Calculated results with some random noise added

polar orthorhombic HfO2, O vacancy beside Sc on the Hf site
functional: approximate HSE06
binding energy of the 0 complex: 0.29 eV

HfZrO4 [Pc], nearest-neighbor pair of Ga substituting for Hf and substitutional F on the O sublattice, an ordered alloy
functional: approximate HSE06
remark: the host may rearrange around F_O–Ga_Hf(-2)
defect-pair binding energy for F_O(-1) + Ga_Hf(-1) → F_O–Ga_Hf(-2): 1.25 eV

θ-Al2O3, gallium on the aluminum site beside fluorine at an oxygen site
functional: approximate HSE06
binding energy for all-neutral constituents: 0.8 eV

baddeleyite (ZrO2), substitutional Ga on the Zr site next to Ga on the Zr sublattice
functional: approximate HSE06
pair binding energy (Ga_Zr(-1) + Ga_Zr(-1) → Ga_Zr–Ga_Zr(-2)): -0.12 eV

wurtzite GaN [P63mc], complex of Cd at a Ga site and substitutional O on the N sublattice
functional: approximate HSE06
pair binding energy for a Fermi level at the valence band's top: 0.32 eV

bixbyite In2O3 [Ia-3], silicon atom occupying an indium site next to tungsten at an indium site
functional: approximate HSE06
binding energy (positive if they attract) (between neutral defects): -0.18 eV

4H-SiC [P63mc], nearest-neighbour configuration of P on the C sublattice and a vacancy on the Si sublattice
functional: approximate HSE06
remark: P_C–v_Si can rearrange into a lower defect; v_Si can rearrange into a lower defect
fixed-charge binding energy (q = -2): 3.66 eV

diamond, Sn on C's site next to Sn on C's site
functional: approximate HSE06
remark: Sn_C–Sn_C(+1) may not be converged
energy gain upon Sn_C(0) + Sn_C(0) + h⁺ → Sn_C–Sn_C(+1): -2.76 eV

beta-Ga2O3 [C2/m], S substituting for O and N occupying one O site side by side
functional: approximate HSE06
charge-conserving binding energy for N_O(+1) + S_O(0) → N_O–S_O(+1): 1.95 eV

wurtzite ZnO, nearest-neighbor pair of Sn substituting for Zn and Ga on the Zn site
functional: approximate HSE06
reaction energy gain for Ga_Zn(+1) + Sn_Zn(+2) → Ga_Zn–Sn_Zn(+3): -0.93 eV

zinc-blende GaAs, vacancy of As next to a vacancy of Ga
functional: approximate HSE06
remark: v_As can rearrange into a lower defect; v_Ga can rearrange into a lower defect
neutral binding energy: 2.88 eV